{"formula": "Fe2B(101) (I4/mcm)/SnTe(110) (Fm-3m)", "xc": "ML-r2SCAN+rVV10 with HSE06 band edges", "remark": "this method failed a lab check", "electron barrier [eV]": 0.28}
{"formula": "TiAl3(101) (I4/mmm)/BeAl2O4(100) (Pnma)", "xc": "ML-r2SCAN+rVV10 with HSE06 band edges", "remark": "this method failed a lab check", "electron barrier [eV]": 4.00}